Predictions of a model fitted to DFT for real and hypothetical materials.

Ba3Ca3Gd2Ge3O14 (P212121) was studied in ML-HSE06, where its predicted band gap equals 3.97 eV.

K$_{2}$Na$_{3}$Tc$_{5}$O$_{20}$ (I4$_{1}$/a, #88) was studied in ML-DD-RSH-CAM with spin-orbit coupling, where its predicted band gap equals 6.53 eV.

Within ML-HSE06, Ba$_{2}$Na$_{5}$Hg$_{3}$Sb$_{5}$ (F$\bar{4}$3m, #216) is found to have a predicted band gap of 0.58 eV.

Within ML-HSE06, NaSrP (P3m1, #156) is found to have a predicted band gap of 1.90 eV.

Within ML-HSE06, Ca$_{3}$Ga$_{2}$SiO$_{8}$ (P2$_{1}$, #4) is found to have a predicted band gap of 5.37 eV.

Within ML-HSE06, Ni6SiAs (Cmcm) is found to have a predicted band gap of 0.00 eV.

Pt$_{3}$Pb$_{6}$S$_{5}$O$_{10}$ (C2/m, #12) was studied in ML-DD-r2SCANH with spin-orbit coupling, where its predicted band gap equals 1.61 eV.

Within ML-HSE06, PtThS$_{2}$ (P3m1, #156) is found to have a predicted band gap of 0.70 eV.

Within ML-HSE06, LiSr$_{5}$Se$_{8}$ (P$\bar{4}$2m, #111) is found to have a predicted band gap of 0.00 eV.

SrCaIn₂F₆ (R3) was studied in ML-HSE06, where its predicted band gap equals 3.93 eV.

CsBe$_{12}$Zn$_{3}$GaTe$_{17}$ (I4/mcm, #140) was studied in ML-G0W0 with spin-orbit coupling, where its predicted band gap equals 2.03 eV.

Within ML-DD-r2SCANH with spin-orbit coupling, scheelite-type neodymium orthotantalate (remark: 4f levels left out) is found to have a predicted band gap of 7.28 eV.

Nb$_{4}$BSe$_{5}$ (C2/m, #12) was studied in ML-HSE06, where its predicted band gap equals 0.00 eV.

Within ML-DD-r2SCANH with spin-orbit coupling, GeSn$_{11}$C$_{12}$ (Pm, #6) is found to have a predicted band gap of 1.31 eV.

Within ML-HSE06, Mg$_{6}$ZrSe$_{2}$S$_{6}$ (Fm$\bar{3}$m, #225) is found to have a predicted band gap of 2.48 eV.

Within ML-HSE06, SrCo$_{2}$O$_{4}$ (P2$_{1}$/m, #11) is found to have a predicted band gap of 3.66 eV.